* Si/a-Ga0.7Hf0.3O1.65 interface: ML-r²SCAN with hybrid band edges (remark: a learned potential made the glass; this method failed a lab check) conduction band offset (CBO, Ga0.7Hf0.3O1.65 minus Si) 0.15 eV
* amorphous Ho2Ba2O5 on GaN: ML-r²SCAN with hybrid band edges (remark: a learned potential made the glass; this method failed a lab check; 4f levels left out) conduction band offset (CBO, Ho2Ba2O5 minus GaN) 1.23 eV
* amorphous Si2Tb2O7 on GaN: ML-r²SCAN with hybrid band edges (remark: a learned potential made the glass; this method failed a lab check; 4f levels left out) conduction band offset (CBO, Si2Tb2O7 minus GaN) 2.78 eV
* GaN/a-Ti0.8Al0.2O1.9 interface: ML-r²SCAN with hybrid band edges (remark: a learned potential made the glass; this method failed a lab check) conduction band offset (CBO, Ti0.8Al0.2O1.9 minus GaN) 0.81 eV
* amorphous Th0.9Hf0.1O2 on GaSb: ML-r²SCAN with hybrid band edges (remark: a learned potential made the glass; this method failed a lab check) conduction band offset (CBO, Th0.9Hf0.1O2 minus GaSb) 2.40 eV
* amorphous Zn0.7Ta0.3O1.45 on 4H-SiC: ML-r²SCAN with hybrid band edges (remark: a learned potential made the glass; this method failed a lab check) conduction band offset (CBO, Zn0.7Ta0.3O1.45 minus 4H-SiC) -0.42 eV
* amorphous Zr0.8Sr0.2O1.1N0.47 on 4H-SiC: ML-r²SCAN with hybrid band edges (remark: a learned potential made the glass; this method failed a lab check) conduction band offset (CBO, Zr0.8Sr0.2O1.1N0.47 minus 4H-SiC) -0.11 eV
* GaAs/a-BO1.09P0.27 interface: ML-r²SCAN with hybrid band edges (remark: a learned potential made the glass; this method failed a lab check) conduction band offset (CBO, B1O1.09P0.27 minus GaAs) 3.66 eV
* amorphous Nd0.6La0.4O0.91N0.39 on InP: ML-r²SCAN with hybrid band edges (remark: a learned potential made the glass; this method failed a lab check; 4f levels left out) conduction band offset (CBO, Nd0.6La0.4O0.91N0.39 minus InP) 1.37 eV
* amorphous Ti0.9Pr0.1O1.95 on GaN: ML-r²SCAN with hybrid band edges (remark: a learned potential made the glass; this method failed a lab check; 4f levels left out) conduction band offset (CBO, Ti0.9Pr0.1O1.95 minus GaN) 0.69 eV
* 4H-SiC/a-Sc0.9Al0.1S1.5 interface: ML-r²SCAN with hybrid band edges (remark: a learned potential made the glass; this method failed a lab check) conduction band offset (CBO, Sc0.9Al0.1S1.5 minus 4H-SiC) 0.24 eV
* GaN/a-B0.7Sr0.3O1.09N0.27 interface: ML-r²SCAN with hybrid band edges (remark: a learned potential made the glass; this method failed a lab check) conduction band offset (CBO, B0.7Sr0.3O1.09N0.27 minus GaN) 2.95 eV
* amorphous MgSiO3 on GaSb: ML-r²SCAN with hybrid band edges (remark: a learned potential made the glass; this method failed a lab check) conduction band offset (CBO, MgSiO3 minus GaSb) 3.06 eV
* 4H-SiC/a-B0.7Hf0.3ON0.43 interface: ML-r²SCAN with hybrid band edges (remark: a learned potential made the glass; this method failed a lab check) conduction band offset (CBO, B0.7Hf0.3O1N0.43 minus 4H-SiC) 1.78 eV
* SiGe/a-Si0.8Ti0.2O2 interface: ML-r²SCAN with hybrid band edges, after melting in r²SCAN (remark: this method failed a lab check) conduction band offset (CBO, Si0.8Ti0.2O2 minus SiGe) 2.10 eV
* InGaAs2/a-Zr0.8Y0.2O1.9 interface: ML-r²SCAN with hybrid band edges (remark: a learned potential made the glass; this method failed a lab check) conduction band offset (CBO, Zr0.8Y0.2O1.9 minus InGaAs2) 2.42 eV
* 4H-SiC/a-Ge0.9Pr0.1O1.95 interface: ML-r²SCAN with hybrid band edges (remark: a learned potential made the glass; this method failed a lab check; 4f levels left out) conduction band offset (CBO, Ge0.9Pr0.1O1.95 minus 4H-SiC) 0.06 eV
* 4H-SiC/a-Zr0.8Y0.2O1.9 interface: ML-r²SCAN with hybrid band edges (remark: a learned potential made the glass; this method failed a lab check) conduction band offset (CBO, Zr0.8Y0.2O1.9 minus 4H-SiC) 0.29 eV
* SiGe/a-Ti0.7B0.3O1.59N0.18 interface: ML-r²SCAN with hybrid band edges (remark: a learned potential made the glass; this method failed a lab check) conduction band offset (CBO, Ti0.7B0.3O1.59N0.18 minus SiGe) 0.61 eV
* InGaP2/a-Al0.9Nb0.1O1.6 interface: ML-r²SCAN with hybrid band edges (remark: a learned potential made the glass; this method failed a lab check) conduction band offset (CBO, Al0.9Nb0.1O1.6 minus InGaP2) 1.95 eV
* 4H-SiC/a-Zr0.7Sr0.3O1.7 interface: ML-r²SCAN with hybrid band edges (remark: a learned potential made the glass; this method failed a lab check) conduction band offset (CBO, Zr0.7Sr0.3O1.7 minus 4H-SiC) 0.32 eV
* Si/a-TbN interface: ML-r²SCAN with hybrid band edges (remark: a learned potential made the glass; this method failed a lab check; 4f levels left out) conduction band offset (CBO, TbN minus Si) 0.25 eV
* amorphous Ti0.9Dy0.1O1.95 on 4H-SiC: ML-r²SCAN with hybrid band edges (remark: a learned potential made the glass; this method failed a lab check; 4f levels left out) conduction band offset (CBO, Ti0.9Dy0.1O1.95 minus 4H-SiC) -0.42 eV
* single-layer MoS2/a-Ti0.5Nb0.5O1.93N0.21 interface: ML-r²SCAN with hybrid band edges (remark: a learned potential made the glass; this method failed a lab check) conduction band offset (CBO, Ti0.5Nb0.5O1.93N0.21 minus MoS2) 0.31 eV